# A fitted model's guesses for real and hypothetical materials (not calculations)

GaN with a Zn₀.₉Ta₀.₁O₁.₁₅ overlayer was studied in ML-r²SCAN with hybrid band edges (remark: a learned potential made the glass; this method failed a lab check), where its ΔE_c (Zn₀.₉Ta₀.₁O₁.₁₅ relative to GaN) equals -0.27 eV.
Within ML-r²SCAN+rVV10, Ag(001) on SrVO3(110) (cubic perovskite structure) (remark: this method failed a lab check) is found to have an ideal work of separation (W_sep) of 0.77 J m⁻².
A Cl-for-Se substitution in sulvanite-type copper vanadium selenide was studied in ML-r²SCAN with HSE06 band edges (remark: further charges may be stable), where its donor level (+1/0) above E_v equals 0.55 eV.
a-Si₀.₉₄Mg₀.₀₆O₁.₂₇N₀.₄₅ was studied in ML-HSE06 (remark: a learned potential made the glass), where its estimated E_gap (incl. tail states) equals 4.74 eV.
Within ML-r²SCAN+rVV10 with HSE06 band edges, the AlP(110)/InGaP₂(100) [zincblende (110)] interface is found to have a VBM of AlP relative to InGaP₂ of -0.81 eV.
CuTiO₅Te (space group Pna2₁) was studied in ML-r²SCAN+rVV10, where its effective mass (holes) equals 8.6 mₑ.
A (1 0 0)-oriented surface of lanthanum hafnium technetium oxide La₂HfTcO₇ (space group Fddd) was studied in ML-r2SCAN, where its VBM depth below vacuum equals 4.15 eV.
Mg interstitial migration in Mg-Pd-Cu compound MgPd₂Cu (space group P4/mmm) (path: the easiest) was studied in ML-r²SCAN on a learned potential's paths, where its diffusion barrier equals 0.65 eV.